Surrogate-model predictions

{"compound": "Ni (110) with a Co2B (101) overlayer", "method": "surrogate r2SCAN+rVV10", "separation work [J m-2]": 3.48}
{"compound": "AgCoO2 (0001) with a RuP2 (001) overlayer", "method": "surrogate r2SCAN+rVV10", "separation work [J m-2]": 2.2}